Td-MoTe2 contact to GeS monolayer | ML-r2SCAN+rVV10 with HSE06 band edges (remark: this method failed a lab check) | ΦBn 1.64 eV